Machine-learning estimates for possibly hypothetical materials (not first-principles results)

intermetallic Mg₂Ga₅Al₂ (P1̄, triclinic) | ML-r2SCAN | ΔH_f 0.01 eV per atom
Ba₃Y₂Pb₆S₁₂ (barium yttrium lead sulfide) (P3̄m1, trigonal) | ML-G0W0 with spin-orbit coupling | predicted bandgap energy 1.98 eV